Properties predicted by machine learning for materials that may not exist

With ML-r2SCAN+rVV10, we obtain for Al28.1W8.4Si3.6O29.9N29.9 glass (remark: a learned potential made the glass) a mean bond length of 1.886 angstrom.